Values estimated by a neural network (not first-principles results)

We ran ML-DFT-r2SCAN on the (001) surface of Sr5H18C5O6 in C2/m (from the bulk band edges) and found that its electron affinity χ is 0.47 eV. When the Cd4GeSe6(010) surface in Cc, No. 9 (from the bulk band edges) is calculated with ML-DFT-HSE06, the electron affinity χ is 4.68 eV. We ran ML-DFT-r2SCAN on the (011) surface of La3Y3Al10O24 in P21/c (from the bulk band edges) and found that its electron affinity χ is 1.56 eV. When the (001) surface of Sr4TiO6 in C2/c (from the bulk band edges) is calculated with ML-r2SCAN+U, the electron affinity χ is 0.74 eV. We ran ML-DFT-HSE06 on the CdCl2O6S2Se2(100) surface in P1, No. 1 (from the bulk band edges) and found that its electron affinity χ is 3.78 eV. When the (110) surface of Ag2GaScSe4 in I-4 (from the bulk band edges) is calculated with ML-DFT-HSE06, the electron affinity χ is 4.15 eV. When the (100) surface of SnBaF6 in Fm-3m (from the bulk band edges) is calculated with ML-DFT-HSE06, the electron affinity χ is 2.88 eV. When the (011) surface of Ca3HgCN4 in Pm (from the bulk band edges) is calculated with ML-DFT-HSE06, the electron affinity χ is 1.46 eV. We ran ML-DFT-HSE06 on the (001) surface plane of nickel iodate (Ni(IO3)2) in P21, No. 4 (from the bulk band edges) and found that its electron affinity χ is 2.94 eV. When the (11-20) surface plane of cesium nickel chloride (CsNiCl3) in P63/mmc, No. 194 (from the bulk band edges) is calculated with ML-DFT-HSE06, the electron affinity χ is 2.95 eV. We ran ML-DFT-HSE06 on the Li3O16Ti6Zn3(11-1) surface in P21, No. 4 (from the bulk band edges) and found that its electron affinity χ is 3.07 eV. We ran ML-DFT-HSE06 on the (102) surface plane of tricalcium silicate (Ca3SiO5) in I4/mcm, No. 140 (from the bulk band edges) and found that its electron affinity χ is -1.38 eV. When the (001) surface of AgGaTe2 in I-42d (from the bulk band edges) is calculated with ML-DFT-HSE06, the electron affinity χ is 4.09 eV. We ran ML-DFT-HSE06 on the CdCu2SSe3Si(110) surface in Cm, No. 8 (from the bulk band edges) and found that its electron affinity χ is 3.84 eV. We ran ML-DFT-r2SCAN on the K2MgP2Zn(110) surface in Ibam, No. 72 (from the bulk band edges) and found that its electron affinity χ is 1.24 eV. We ran ML-DFT-r2SCAN on the (10-10) surface of AgAs4O6(N3) in P6/mmm (from the bulk band edges) and found that its electron affinity χ is 2.90 eV.